Predictions of a model fitted to DFT for real and hypothetical materials (not calculations)

As3BrCa2O12Pb3 [P63/m, No. 176] was studied in ML-DFT-r2SCAN, where its electron band mass equals 0.76 m₀.
Within ML-r²SCAN+rVV10, the (01-11) surface of La2O2Sb [P-3m1, No. 164] is found to have a work function of 3.28 eV.
Within ML-DFT-r2SCAN, the (30-1) surface of Ni2Sn2Sr [C2/m, No. 12] is found to have a work function of 3.68 eV.
Within ML-DFT-r2SCAN, CuZn13Zr5 [Pmma, No. 51] is found to have a predicted band gap of 0.00 eV.
NiCl3 (nickel trichloride) [C2/c, No. 15] was studied in ML-r²SCAN+U, where its formation enthalpy equals -0.68 eV/atom.
Within ML-r²SCAN+rVV10, ordered CdSb0.25P0.75 [Pc, No. 7] is found to have a predicted band gap of 0.49 eV.
Ir2Pt7 [Cmmm, No. 65] was studied in ML-DFT-r2SCAN, where its predicted band gap equals 0.00 eV.
Sc15HfO24 [R-3] was studied in ML-DFT-r2SCAN (remark: without LO-TO splitting), where its highest Γ-point phonon frequency equals 684 cm^-1.
Sr2(PO4)Br [Pbcm] was studied in ML-DFT-HSE06, where its predicted band gap equals 6.20 eV.
LaCo3CuC [I4/mmm] was studied in ML-DFT-r2SCAN, where its electrical resistivity at 300 K equals 46.3 μΩ·cm.
Within ML-r²SCAN+rVV10, InBr3 (indium(III) bromide) [R-3, No. 148] is found to have a G-modulus of 9.3 GPa.
Within ML-HSE06 with spin–orbit coupling, the junction between In0.25Ga0.75As0.3125Sb0.6875 and AlGaSb (25% Al), (001) orientation, at the in-plane lattice constant of InAs (remark: this method failed a lab check) is found to have a valence-band offset (In0.25Ga0.75As0.3125Sb0.6875 minus Al0.25Ga0.75Sb) of -0.01 eV.
P on Se's site in InHfPSe6 [P21/c] was studied in ML-DD-RSH-CAM (remark: further charges may be stable), where its transition level ε(−/0) measured from the VBM equals 1.07 eV.
amorphous Te77Zr23 was studied in ML-r²SCAN+rVV10 (remark: a learned potential made the glass), where its ρ equals 5.49 g/cc.
Within ML-r²SCAN+D4, PbS2Sb6Se9 [P21212, No. 18] is found to have a G-modulus of 13.8 GPa.
Within ML-DFT-r2SCAN, AuCu4Sc4Zn2 [F-43m, No. 216] is found to have a predicted band gap of 0.00 eV.
Within ML-DFT-r2SCAN, Mg15Ge8Te3Se9S13 [I-4m2] is found to have an optical dielectric constant calculated with r2SCAN of 7.40.
Within ML-r²SCAN+rVV10, RbAgO(110) on a silicon(111) substrate, fit 2 (remark: this method failed a lab check) is found to have a work per unit area to separate the interface into two free surfaces of 1.36 J/m^2.
Within ML-HSE06 with spin–orbit coupling, the junction between AlGaAs (37.5% Al) and In0.4375Al0.25Ga0.3125P, (110) orientation, at the in-plane lattice constant of GaAs (remark: this method failed a lab check) is found to have a conduction-band offset (In0.4375Al0.25Ga0.3125P minus Al0.375Ga0.625As) of -0.04 eV.
The neutral point defect V_O in Fe2O3 (ferric oxide) [Pmma, No. 51] (under oxygen-rich conditions) was studied in ML-DFT-r2SCAN, where its formation energy E_f equals 3.43 eV.
Within ML-r²SCAN+rVV10, As16O31 [P1, No. 1] is found to have a G-modulus of 29.4 GPa.
Within ML-DFT-r2SCAN, a solid solution of gold in aluminum at a temperature of 500 K is found to have a grain-boundary segregation free energy ΔG_seg of -0.45 eV.
Within ML-DFT-r2SCAN, amorphous Fe54B23Co23 (remark: a learned potential made the glass) is found to have a ρ of 7.57 g/cc.
GaSb/In0.5625Ga0.4375As0.875Sb0.125 on GaSb(110) was studied in ML-HSE06 with spin–orbit coupling (remark: this method failed a lab check), where its conduction-band offset (In0.5625Ga0.4375As0.875Sb0.125 minus GaSb) equals -0.96 eV.
The point defect Pb_Mg in ordered Mg0.125Zn0.875O [P3m1, No. 156] was studied in an ML model of the study of a defect (r²SCAN, against HSE06's band edges) (remark: further charges may be stable), where its formation energy of the defect with the Fermi level at mid-gap, under growth conditions that favour it equals 0.97 eV.
CsSeO3F [P1] was studied in ML-DFT-r2SCAN, where its effective hole mass equals 20.3 m₀.
C17H12F4O [P-1, No. 2] was studied in ML-r²SCAN+rVV10, where its effective hole mass equals 9.8 m₀.
Within ML-DFT-r2SCAN, c-BN(110) contacted by indium is found to have an interface energy E_int of 3.32 J/m^2.
amorphous Ge72Te20Sb8 was studied in ML-r²SCAN+rVV10 (remark: a learned potential made the glass), where its ΔE_form equals 0.16 eV/atom.
Within ML-r²SCAN+rVV10, the indium(001)/monolayer tungsten disulfide contact is found to have a W_ad (unrelaxed) of 0.38 J/m^2.
Al2AsO4 [P-3m1] was studied in ML-r²SCAN+U, where its bulk modulus K equals 106 GPa.
the ruthenium(0001)/Te2SO7(110) interface was studied in ML-r²SCAN+rVV10 with HSE06 band edges (remark: this method failed a lab check), where its electron Schottky barrier equals 2.42 eV.